Estimates from a network trained on simulations for known or invented materials (not simulated directly)

With ML-r2SCAN meta-GGA, we obtain for Ca3Au2Mg (Cmmm, #65) a bulk over shear modulus of 2.35.
Calculations on Ga4Ir5In (Pmmm) with ML-r2SCAN meta-GGA yield a lowest plasma frequency of 4.46 eV.
Calculations on Sc4Au2Be (P1, #1) with ML-r2SCAN meta-GGA yield a predicted band gap with spin-orbit coupling of 0.00 eV.
With ML-HSE06 hybrid DFT, we obtain for La3AlO6 (Cmc21, #36) a predicted band gap with spin-orbit coupling of 5.83 eV.